| crystal | method | remark | work of adhesion (capped at twice the metal surface energy) [J/m²] |
|---|---|---|---|
| Pt(001)/delafossite-type CuAlO₂(01−12) stack | ML-r2SCAN+rVV10 | this method failed a lab check | 1.53 |
| Sb(0001) on Y2SiO5(−111) (X2 oxyorthosilicate structure) | ML-r2SCAN+rVV10 | this method failed a lab check | 0.405 |
| Sr(111) on Si-ended RuSi(111) (caesium chloride structure) | ML-r2SCAN+rVV10 | this method failed a lab check | 0.85 |
| Ce(001)/anti-anatase-type Mo₂N(100) stack | ML-r2SCAN+rVV10 | this method failed a lab check | 2.93 |
| CoAl(110)/thortveitite-type Y₂Si₂O₇(111) stack | ML-r2SCAN+rVV10 | this method failed a lab check | 1.01 |
| Pt(001) on Ru-ended RuSi(111) (caesium chloride structure) | ML-r2SCAN+rVV10 | this method failed a lab check | 4.35 |
| Cd(0001)/Sn-terminated 211 MAX-type Zr₂SnC(0001) stack | ML-r2SCAN+rVV10 | this method failed a lab check | 0.94 |
| Au(001)/β-NaFeO2-type LiGaO₂(100) stack | ML-r2SCAN+rVV10 | this method failed a lab check | 1.33 |